Surrogate-model predictions

| Compound | Symmetry | System | Functional | Remark | Result |
|---|---|---|---|---|---|
| orthorhombic HfO<sub>2</sub> | Pca2<sub>1</sub>, no. 29 | C<sub>O</sub>–Cu<sub>i</sub> pair | ML-estimated HSE06 | shallow levels aren't counted | transition level above valence band (0/-1) 2.95 eV |
| sapphire (Al<sub>2</sub>O<sub>3</sub>) | - | Fe<sub>Al</sub>–La<sub>Al</sub> pair | estimated HSE06 | shallow levels aren't counted | transition level above valence band (+3/+2) 0.05 eV |
| 4H-SiC | P6<sub>3</sub>mc, no. 186 | As<sub>C</sub>–Sc<sub>Si</sub> pair | ML-HSE06 | shallow levels aren't counted | transition level above valence band (+1/0) 0.36 eV |